# A fitted model's guesses for possibly hypothetical materials

CaCuAu4 (C2/m); ML-r²SCAN; −ε′/ε″ (633 nm): 0.70
triclinic Na5Ge2Se5 (P-1, #2); ML-HSE; predicted band-gap energy (incl. SOC): 2.40 eV
MnCrInCo5O12 (P-1); ML-r2SCAN+U; Debye temperature θ_D: 590 K
hexagonal YGa2(0001) on top of rhombohedral Bi2Te2Se(0001); ML-r2SCAN+rVV10; interface dipole Δ: -0.86 eV
NaInS (Ccce); ML-r²SCAN; ΔH_f (incl. SOC): -0.87 eV/atom
tetragonal ScCoRhGa (I4mm, #107); ML-r²SCAN; ε_2^inter(5 eV): 12.1
tetragonal Ga2AsP(001) [zincblende (100)] on top of orthorhombic InS(101); ML-r2SCAN+rVV10; shortest interatomic distance across the interface: 2.32 Å
trigonal Fe3H2 (P-31c, #163); ML-r²SCAN; energy of the lowest non-ferromagnetic order relative to the ferromagnetic state: 61 meV per magnetic atom